{"compound": "monolayer antimonene/Pb(110)", "method": "ML-r²SCAN+rVV10", "unrelaxed W_sep [J/m2]": 0.45}
{"compound": "monolayer HfS2 on RuAl(110)", "method": "ML-r²SCAN+rVV10", "unrelaxed W_sep [J/m2]": 1.61}
{"compound": "monolayer InSe/CoSi₂(110)", "method": "ML-r²SCAN+rVV10", "unrelaxed W_sep [J/m2]": 0.61}
{"compound": "monolayer PtSe2 on NiAl(110)", "method": "ML-r²SCAN+rVV10", "unrelaxed W_sep [J/m2]": 1.09}